Surrogate-model predictions for possibly hypothetical materials

- tetragonal Na<sub>6</sub>Mg<sub>3</sub>Si<sub>2</sub>GeTe<sub>12</sub> (I-42m): ML-r2SCAN+rVV10 and r2SCAN maximum k_t² 3.68 %
- orthorhombic SrHgGeS<sub>4</sub> (Ama2): ML-r2SCAN+rVV10 and r2SCAN maximum k_t² 0.66 %
- cubic Ag<sub>3</sub>O<sub>2</sub>Ge<sub>3</sub>P<sub>6</sub> (I-43m): ML-r2SCAN maximum k_t² 0.21 %
- triclinic MnCdNiSnMo<sub>2</sub>O<sub>9</sub> (P1): ML-r2SCAN+U and HSE06 maximum k_t² 1.26 %
- orthorhombic K<sub>2</sub>TiO<sub>3</sub> (Cmc2<sub>1</sub>): ML-r2SCAN maximum k_t² 7.00 %
- cubic Li<sub>4</sub>Ga<sub>3</sub>Ge<sub>3</sub>O<sub>12</sub>Cl (P-43n): ML-r2SCAN maximum k_t² 0.66 %
- tetragonal MgFeO<sub>2</sub> (P-42<sub>1</sub>m): ML-r2SCAN+U and HSE06 maximum k_t² 0.95 %
- Mg(AsF6)2 (P1): ML-r2SCAN+rVV10 and r2SCAN maximum k_t² 0.40 %
- orthorhombic ordered Cd<sub>0.5</sub>Hg<sub>0.5</sub>S (Pna2<sub>1</sub>): ML-r2SCAN maximum k_t² 3.14 %
- monoclinic CuGa<sub>5</sub>O<sub>8</sub> (Cm): ML-r2SCAN and HSE06 maximum k_t² 1.73 %
- Y7Sc4AlN12 (Pm): ML-r2SCAN maximum k_t² 4.35 %
- triclinic ordered BeZn<sub>0.5</sub>Cd<sub>1.5</sub>Se<sub>3</sub> (P1): ML-r2SCAN maximum k_t² 0.19 %
- rhombohedral BiNi<sub>2</sub>ScO<sub>6</sub> (R3): ML-r2SCAN+rVV10 and r2SCAN maximum k_t² 2.00 %
- rhombohedral ordered Mg<sub>0.5</sub>Cd<sub>0.5</sub>Te (R3m): ML-r2SCAN+rVV10 and r2SCAN maximum k_t² 0.37 %
- cubic ScIrZn<sub>4</sub> (F-43m): ML-r2SCAN maximum k_t² 0.17 %
- triclinic Zn<sub>2</sub>V<sub>3</sub>S<sub>8</sub> (P1): ML-r2SCAN+U and HSE06 maximum k_t² 1.70 %